Estimates, from a fitted model

For each compound: ML-estimated Young modulus [GPa]; ML-estimated highest phonon frequency ω_max [cm⁻¹]; ML-estimated Debye temperature [K]
CdAu₂SeO₇, 44.9, 873, 207
BaIn4Se7, 42.7, 243, 185
Y6Al7Fe2Ge4S, 144, 363, 391
Co0.33Cu0.67Pt3, 218, 218, 274
Sr₂LaTaO₆ (space group Fm3̄m), 154, 782, 381
Ba0.92Ni4Sb6.83Sn5.17, 115, 210, 269
Ti₀.₁₇Hf₀.₈₃B₂, 548, 853, 755
Ti₆SiRhC₄, 311, 669, 660
RuTaO₄, 251, 810, 477
Ta₂SnC, 222, 619, 297
Ir2AlC, 244, 593, 301
Ti₀.₂Fe₀.₈, 201, 334, 446